However they are worded, all statements below give machine-learned estimates of the named method's results, not calculations or measurements. Some random noise has been added.

Within estimated r2SCAN, the segregation energy (minimum dopant energy over interface sites minus its energy within the semiconductor) for an interstitial Ni atom at the interface between tantalum disulfide and silicon (001) (remark: an idealized interface) comes to -1.0 eV.
In the case of interstitial Li trapped by the Te4V cluster in Si-I, the sequential binding energy (energy with which the preformed neutral cluster holds one further neutral interstitial) from estimated HSE06 is 0.3 eV.
In the case of Zr at an interstitial site at the silicon (111) face beneath a layer of palladium monogermanide (remark: an idealized interface), the energy of segregation (dopant at the optimal interface site minus dopant in the semiconductor) from estimated r2SCAN is about -1.99 eV.
Next is an extra Li atom between lattice sites bound to a complex of one vacancy and three P on adjoining lattice sites in diamond-cubic germanium, where estimated HSE06 puts the sequential binding energy (energy with which the preformed neutral cluster holds one further neutral interstitial) at about 2.4 eV.
Estimated r2SCAN+rVV10 puts the work of separation for potassium (110) deposited over 10.6 B atoms per square nanometre on rock salt-structured tantalum nitride (110) (remark: this method has passed no lab check, and failed one on pairs that react) at 1.6 J/m².
We consider one Mn atom in an interstitial position at the interface of silicon (001) with an overlayer of ZrVSi (remark: an idealized interface), for which the estimated r2SCAN energy of segregation (dopant at the optimal interface site minus dopant in the semiconductor) is about -2.1 eV.
